Ba2CuSb (Fm-3m) by ML-DFT-r2SCAN → total magnetic moment per atom 0.00 μ_B/atom
amorphous 83.2TiO₂–8.1Al₂O₃–8.6WO₃ (mol%) by ML-r²SCAN+rVV10 (remark: a learned potential made the glass) → avg. bond length 1.92 Å